# Properties predicted by machine learning for possibly hypothetical materials (not simulated directly)

Li2TlBiCl6 in R-3, #148 by ML-r²SCAN shifted to the HSE06 gap + SOC => refractive index at 589 nm (across c) 2.0
TbI3 in R-3 by ML-r²SCAN+rVV10 shifted to the HSE06 gap => refractive index at 589 nm (across c) 2.2
Rb3Mn2Br2Cl5 in I4/mmm, #139 by ML-r²SCAN+U+rVV10 shifted to the HSE06 gap => refractive index at 589 nm (across c) 1.8
CsNa2AcSb2 in I-42d, #122 by ML-r²SCAN+rVV10 shifted to the HSE06 gap => refractive index at 589 nm (across c) 3.8